Estimates for ideal, clean interfaces

YAg(110) (Pm-3m)/Lu2O3(110) (Ia-3) junction; ML-estimated r²SCAN+rVV10 (remark: this method failed a lab check: work of separation); work of separation 2.3 J/m²
TbN(100) (Fm-3m)/Si(100) (Fd-3m) junction; ML-estimated r²SCAN+rVV10; work of separation 1.7 J/m²
YGa2(0001) (P6/mmm)/MgF2(110) (P4_2/mnm) junction; ML-estimated r²SCAN+rVV10 (remark: this method failed a lab check: work of separation); work of separation 0.9 J/m²
Ti6Ge5(010) (Ibam)/YbSi2(10-11) (P6/mmm) junction; ML-estimated r²SCAN+rVV10; work of separation 2.3 J/m²
Ti3Ge(101) (I-4)/B6P(01-12) (R-3m) junction; ML-estimated r²SCAN+rVV10 (remark: this method failed a lab check: work of separation); work of separation 3.8 J/m²
Co2Al9(101) (P2_1/c)/InS(101) (Pnnm) junction; ML-estimated r²SCAN+rVV10 (remark: this method failed a lab check: work of separation); work of separation 1.5 J/m²
Cu2ZnGeSe4(001) (I-42m)/Cu2CdSnTe4(001) (I-42m) junction; ML-estimated r²SCAN+rVV10; work of separation 0.5 J/m²
Ni2In3(10-10) (P-3m1)/Fe3C(010) (Pnma) junction; ML-estimated r²SCAN+rVV10; work of separation 3.9 J/m²
Au(110) (Fm-3m)/HfC(100) (Fm-3m) junction; ML-estimated r²SCAN+rVV10; work of separation 2.2 J/m²
Ta(111) (Im-3m)/WSi2(001) (I4/mmm) junction; ML-estimated r²SCAN+rVV10; work of separation 4.9 J/m²
CoSn(20-21) (P6/mmm)/Ni(100) (Fm-3m) junction; ML-estimated r²SCAN+rVV10; work of separation 3.5 J/m²
Y2C3(110) (I-43d)/Mo5Si3(110) (I4/mcm) junction; ML-estimated r²SCAN+rVV10; work of separation 2.9 J/m²
Pm-3n V3Ge(110) on Pm-3m HfRu(110); ML-estimated r²SCAN+rVV10; work of separation 4.6 J/m²
Fd-3m CoCr2O4(100) on Pnma CuSbS2(001); ML-estimated r²SCAN+rVV10; work of separation 1.1 J/m²
Zr(0001) coating on rock salt-structured HfN(110); ML-estimated r²SCAN+rVV10 (remark: this method has passed no lab check, and failed one on pairs that react); work of separation 4.1 J/m²
RuAl(100) (Pm-3m)/Sb2Se3(100) (Pnma) junction; ML-estimated r²SCAN+rVV10 (remark: this method failed a lab check: work of separation); work of separation 3 J/m²
K2PtS2(011) (Immm)/CsPbBr3(100) (Pm-3m) junction; ML-estimated r²SCAN+rVV10; work of separation 0.4 J/m²
Ir(100) (Fm-3m)/Ni3Sn4(001) (C2/m) junction; ML-estimated r²SCAN+rVV10; work of separation 4 J/m²
B6O(01-12) (R-3m)/ZnAs(100) (Pbca) junction; ML-estimated r²SCAN+rVV10; work of separation 2.4 J/m²
Im-3m W(110) on Pm-3m ScPt3(110); ML-estimated r²SCAN+rVV10; work of separation 5.2 J/m²
ScPdSb(110) (F-43m)/Zn2SnO4(100) (Imma) [spinel (110)] junction; ML-estimated r²SCAN+rVV10; work of separation 2 J/m²
CuAlSe2(101) (I-42d)/KZnF3(110) (Pm-3m) junction; ML-estimated r²SCAN+rVV10; work of separation 1.1 J/m²
NiS(11-20) (R3m)/La10Si8O3(10-10) (P6/mmm) junction; ML-estimated r²SCAN+rVV10; work of separation 2 J/m²
CdSiAs2(110) (I-42d)/Pb2ZrTiO6(100) (I4mm) [perovskite (110)] junction; ML-estimated r²SCAN+rVV10; work of separation 0.9 J/m²
InGaO3(10-12) (P6_3/mmc)/AgCd2GaS4(100) (Pmn2_1) junction; ML-estimated r²SCAN+rVV10; work of separation 1.2 J/m²
Dy(0001) (P6_3/mmc)/NdPt2(110) (Fd-3m) junction; ML-estimated r²SCAN+rVV10; work of separation 3.5 J/m²
P-31m Ta2N(10-10) on P-3m1 Cs2PtC2(11-20); ML-estimated r²SCAN+rVV10 (remark: this method failed a lab check: work of separation); work of separation 1.6 J/m²
I4/m Ta4N5(100) on P63/mmc Os(10-10); ML-estimated r²SCAN+rVV10; work of separation 3.7 J/m²
ZrSiS(001) (P4/nmm)/La(110) (Fm-3m) junction; ML-estimated r²SCAN+rVV10; work of separation 1.8 J/m²
SnO(001) (P4/nmm)/Cu2ZnSnS4(001) (I-4) junction; ML-estimated r²SCAN+rVV10; work of separation 0.7 J/m²
TiIr3(111) (Pm-3m)/Dy(10-10) (P6_3/mmc) junction; ML-estimated r²SCAN+rVV10; work of separation 3.9 J/m²
Pm-3m ScRh3(100) on Pm-3m KMgF3(100); ML-estimated r²SCAN+rVV10 (remark: this method failed a lab check: work of separation); work of separation 1 J/m²